Properties predicted by machine learning for possibly hypothetical materials

monolayer BiOI on NiSi2(110)
functional: ML-r²SCAN+rVV10 with HSE06 band edges
remark: this method failed a lab check
electron Schottky barrier: -0.2 eV

CaSiP₂O₈ (C2/m, monoclinic), (100) facet, from the bulk band edges
functional: ML-r2SCAN meta-GGA
ionization potential: 9.7 eV